Estimates for ideal, clean interfaces

When the La (001)–HfGeO4 (001) (scheelite structure) interface is calculated with ML-r2SCAN+rVV10 (remark: this method failed a lab check: a work of adhesion's change between two substrates), the interfacial work of separation is 2.9 J/m2.
When TaO2 (110) (P42/mnm) on SmRh (110) (Pm-3m) is calculated with ML-r2SCAN+rVV10, the interfacial work of separation is 2.4 J/m2.